According to ML-DFT-r2SCAN, In2Ir2Se7 in Fd-3m, No. 227 has a vib. free energy (100 K) of 21.5 meV/atom.
At the ML-DFT-r2SCAN level, Zr2Ir3Sc in R-3m, No. 166 shows a minimum principal-axis bare plasma energy ħω_p,min of 3.81 eV.
According to ML-r²SCAN+rVV10 with HSE06 band edges, I4/mmm SrO2(001) on R-3c Cr2O3(01-12) has a conduction band offset Ec(SrO2) − Ec(Cr2O3) of -0.09 eV.
According to ML-DFT-HSE06, Hf3V2O9 in C2/c has a largest site-resolved magnetic moment of 1.51 μ_B.
According to ML-r²SCAN+rVV10, CaMn8As4S12 in P-3m1, No. 164 has an imaginary dielectric function ε2 (interband only) at 0.75 eV of 12.7.
According to ML-DFT-HSE06, Mg3Ga2N4 in C2/m, No. 12 has a below-bandgap Fresnel reflectance of 0.147.
At the ML-r²SCAN shifted to the HSE06 gap level, K2CaO2 in Ama2 shows a direct-transition absorption onset at α = 10 × 10⁴ cm⁻¹ of 4.88 eV.
According to ML-DFT-r2SCAN, Mg2GeSe4 in Pnma, No. 62 has an optical index n of 2.45.